# Output of a DFT surrogate for possibly hypothetical materials (not simulated directly)

When Ge1 La2 Si3 (C222_1, #20) is calculated with ML-DFT-r2SCAN, the CIELAB lightness L* is 78.5.
We ran ML-r2SCAN+rVV10 on Cs2GeS4 (C2/m) (at 300 K) and found that its median v_g of heat-carrying phonons is 1.54 km/s.
When Cmcm ZrGe2(010) on Fd-3m LaRh2(100) is calculated with ML-r2SCAN+rVV10, the shortest nearest-neighbor distance across the interface is 2.42 Å.
When I8 In3 Sr1 (C2/m, #12) is calculated with ML-r2SCAN+rVV10, the formation energy with SOC is -0.87 eV atom⁻¹.
When the SiGe (Ge fraction 0.15625)/SiGe (Ge fraction 0.53125) heterojunction, coherently strained to (001)-oriented Si0.75Ge0.25 is calculated with ML-HSE06 with spin–orbit coupling, the estimated band gap of Si0.84375Ge0.15625 is 1.00 eV.
When Li1 Nb2 Te4 (Pm, #6) is calculated with ML-r2SCAN+rVV10, the ratio of bulk modulus to shear modulus is 1.75.
When As2 Fe1 O10 Sn1 Zn1 (P-1, #2) is calculated with ML-DFT-HSE06, the refractive index is 2.05.
When Ag1 Sn3 Y4 (Pmm2, #25) is calculated with ML-DFT-r2SCAN, the RMS Fermi velocity is 3.37 ×10⁵ m/s.
We ran ML-r2SCAN+rVV10 shifted to the HSE06 gap on Cl2 I1 Nb1 S1 (C2, #5) and found that its direct optical absorption coefficient α at λ = 589 nm is 0.1 per μm.
We ran ML-r2SCAN+rVV10 on Bi2 Ga1 In1 (I-42d, #122) and found that its R at λ = 450 nm is 43.9 %.
When Mg3 Rh1 Y1 (P2_1/m, #11) is calculated with ML-DFT-r2SCAN, the ρλ along the most favorable axis is 15.2 ×10⁻¹⁶ Ω m².
We ran ML-r2SCAN+U on YCo(BO3)2 (P2/c) and found that its maximum magnetic moment on an individual atom is 2.87 Bohr magnetons.
We ran ML-DFT-r2SCAN on BaY2GaSi2Pt3 (P4mm) and found that its E_coh (SOC) is 5.27 eV atom⁻¹.
When Co3 Ni1 O6 (Cmmm, #65) is calculated with ML-DFT-r2SCAN, the theoretical density is 6.12 g/cc.
We ran ML-DFT-r2SCAN on Ag4 Au3 Ba10 Hf3 Mg2 (P3, #143) and found that its volume-normalised absorption cross-section of a small spherical particle in water over 400–700 nm is 31.5 μm²/μm³.
When Ti6Sn2Sb (R-3) is calculated with ML-DFT-r2SCAN, the 33 component of the elastic stiffness tensor in Voigt notation is 181 GPa.